Values estimated by a neural network for materials that may not exist

Calculations on a (101̄1)-oriented hexagonal HoAl₂Zn surface (P6₃/mmc) with ML-r²SCAN yield a γ_surf of 1.35 J m⁻².
Calculations on triclinic C₁₈H₂₀CuN₄O₆ (P1̄) with ML-r²SCAN yield a B0 of 15.9 GPa.
With ML-r²SCAN+rVV10, we obtain for Si₀.₈₉Y₀.₁₁O₀.₉₁₂N₀.₆₈₈ glass (remark: a learned potential made the glass) a ΔE_form of -2.15 eV/atom.
Calculations on ZrAl3 on Ga2AsP(110) with ML-r²SCAN with HSE06 band edges (remark: this method failed a lab check) yield an n-type barrier height of 0.95 eV.
Calculations on the point defect La_Ba in monoclinic Ba₂YTaO₆ (barium yttrium tantalate) (P2₁/c) (in the growth environment that most promotes this defect) with ML-r²SCAN with HSE06 band edges (remark: further charges may be stable) yield a defect formation energy with EF halfway between the VBM and CBM of -1.22 eV.
Calculations on Li2Al2Ag3Te6Au (P-1) with ML-r²SCAN+rVV10 yield a κL (avg., isotopically pure, 300 K, r2SCAN-BTE) of 0.35 W/m·K.
With ML-r²SCAN, we obtain for Mg₀.₆₂Sc₀.₁₉Al₀.₁₂La₀.₀₇O₀.₈₉₅N₀.₁₉₇ glass (remark: a learned potential made the glass) a static relative permittivity εr of 13.9.
Calculations on Ga₁₃Ge₂₂Te₅₉Se₆ glass with ML-r²SCAN+rVV10 (remark: a learned potential made the glass) yield a ΔE_form of -0.08 eV/atom.